Machine-learning estimates, not calculations

ML-estimated HSE06 predicts that C at a site normally held by Ce as a nearest neighbour of Sn substituting for Ce in fluorite CeO2 has a binding energy with the Fermi level at mid-gap of 0.62 eV. ML-estimated HSE06 gives Te on the O sublattice in the first coordination shell of the Cu_i defect in monoclinic Ga2O3 a binding energy (positive if they attract) (Te_O(0) + Cu_i(+2) → Te_O–Cu_i(+2)) of 0.42 eV. estimated HSE06 predicts that interstitial Cr beside Zr on the Ge site in quartz-type GeO2 has a binding energy with pair and constituents neutral of 0.51 eV. ML-predicted HSE06 gives Hf on Cu's site next to Zn on Cu's site in cuprite Cu2O a binding energy of the complex formed via Hf_Cu(+1) + Zn_Cu(+1) → Hf_Cu–Zn_Cu(+2) of -0.21 eV. estimated HSE06 predicts that a K atom at an interstitial site beside C in place of one Al atom in θ-Al2O3 (C2/m) has a binding energy for E_F pinned at mid-gap of 0.24 eV. estimated HSE06 gives Sb occupying one Sn site paired with the Ni_i defect at nearest-neighbour distance in rutile SnO2 (P42/mnm) a binding energy for Sb_Sn(+1) + Ni_i(+1) → Sb_Sn–Ni_i(+2) of -0.43 eV. ML-estimated HSE06 gives Y on Si's site next to a vacancy of Si in alpha-quartz SiO2 (P3221) a defect-pair binding energy for Y_Si(0) + v_Si(0) → Y_Si–v_Si(0) of 3.55 eV. ML-predicted HSE06 predicts that Sb on the Mo sublattice and the Cr_i defect on neighbouring sites in bulk 2H-MoS2 has a neutral binding energy of 1.86 eV. estimated HSE06 gives a complex of I in place of one N atom and O at a N site in β-Si3N4 a binding energy associated with I_N(0) + O_N(-1) → I_N–O_N(-1) of 1.52 eV. surrogate HSE06 gives the C-on-O substitution and a single Sn atom replacing La on neighbouring sites in hexagonal La2O3 (P-3m1) a complex binding energy with E_F at mid-gap of 1.27 eV. estimated HSE06 gives the P_Al-Ti_La pair in rhombohedral LaAlO3 an equilibrium binding energy at the conduction band's bottom of 0.45 eV. ML-predicted HSE06 gives the nearest-neighbour pair of a single Te vacancy and substitutional Mg on the Cd site in zinc-blende CdTe (F-43m) a binding energy (positive if they attract) (Fermi level at the conduction band's bottom) of 0.14 eV. ML-HSE06 predicts that a single Cl interstitial and Cu substituting for Ga side by side in zinc-blende GaAs (F-43m) has a E_B (neutral) of 1.42 eV. ML-HSE06 gives W replacing a Ga atom paired with a Cl interstitial in zinc-blende GaP (F-43m) a binding energy (positive if they attract) (W_Ga(-1) + Cl_i(-1) → W_Ga–Cl_i(-2)) of 0.42 eV. ML-predicted HSE06 gives N on the Sb site beside a F atom occupying a Sb site in zinc-blende GaSb (F-43m) a binding energy (positive if they attract) (Fermi level at the valence band's top) of 0.36 eV. ML-predicted HSE06 predicts that the Hf_In-Sc_In complex in bixbyite In2O3 (Ia-3) has a binding energy (Fermi level at mid-gap) of 0.08 eV.